Estimated by a model fitted to DFT

With estimated r2SCAN, we obtain for Mn on interstitial sites carrying total charge +1 in tetragonal ZrO2 a migration enthalpy of 1.99 eV.

Calculations on a Mg atom occupying a Si site beside F replacing a C atom in 4H-SiC [P63mc] with estimated HSE06 (remark: shallow levels aren't counted) yield a transition level above valence band (+1/0) of 1.83 eV.

Calculations on a nearest-neighbor pair of oxygen replacing a nitrogen atom and niobium on the aluminum site in wurtzite AlN [P63mc] with ML-HSE06 (remark: shallow levels aren't counted) yield a transition level for 0/-1 relative to the VBM of 4.58 eV.

Calculations on the +1 state of Nb on Be moving with a neighbouring V_Be in BeO (wurtzite) with estimated r2SCAN yield an energy barrier for diffusion (excluding formation) of 2.74 eV.

With surrogate r2SCAN, we obtain for Y on the Hf site paired with a Hf vacancy with charge -5 in monoclinic HfO2 a migration barrier of 2.76 eV.

Calculations on substitutional Ti on the In site adjacent to Si on the In sublattice in bixbyite In2O3 with estimated HSE06 yield a complex binding energy, Si_In(+1) + Ti_In(+1) → Si_In–Ti_In(+2) of -0.03 eV.

Calculations on the V_In-F_i pair in zinc-blende InP with ML-estimated HSE06 yield a binding energy of the complex formed via v_In(0) + F_i(-1) → v_In–F_i(-1) of 1.16 eV.

Calculations on one Se atom in place of a host O atom immediately neighbouring one Zn atom in place of a host Ti atom in tetragonal SrTiO3 with surrogate HSE06 (remark: shallow levels aren't counted) yield a 0/-2 charge-state transition energy above the VBM of 1.49 eV.

With estimated r2SCAN, we obtain for interstitial Mo diffusion in GaP [F-43m] (zinc-blende, charge +1) a long-range migration barrier of 1.24 eV.

Calculations on interstitial B atoms [+3] in GeO2 (rutile) with surrogate r2SCAN yield an activation energy for migration of 1.04 eV.

With ML-estimated HSE06, we obtain for a single Cu interstitial directly beside C occupying one Mg site in B1 MgO (remark: shallow levels aren't counted) an energy of the -2/-3 transition above the valence band top of 5.95 eV.

Calculations on iodine at a nitrogen site paired with substitutional tin on the boron sublattice in h-BN [P63/mmc] with surrogate HSE06 (remark: shallow levels aren't counted) yield a transition level above valence band (+3/+1) of 1.02 eV.